Machine-learning estimates for real and hypothetical materials (not calculations)

With ML-r²SCAN, we obtain for Ga3Ni2Sb6Rh8 in Pmmn an elastic stiffness constant C13 of 124 GPa.

With ML-r²SCAN, we obtain for HfLi3KF8 in #189 a vibrational Helmholtz free energy at 1000 K of -255 meV atom⁻¹.

With ML-r2SCAN+rVV10, we obtain for ordered Cs1.5K0.5Po in #115 an estimated direct gap Eg^dir of 1.9 eV.

With ML-r²SCAN, we obtain for RhPd5O6 in #71 a lowest plasmon energy of 10 eV.

Calculations on Al3IrY in #63 with ML-r²SCAN yield an E_coh (SOC) of 5.1 eV/atom.

With ML-r2SCAN+U+rVV10 shifted to the HSE06 gap, we obtain for Ca2Mn3SnF18 in C2/c an estimated onset energy in excess of the band gap Eg of 0.15 eV.

With ML-r²SCAN, we obtain for Ni2NbZrGe4 in #99 an average speed of sound of 3.8 km/s.

Calculations on Co6FeMn5 in #65 with ML-r²SCAN yield an ωp,min of 3.3 eV.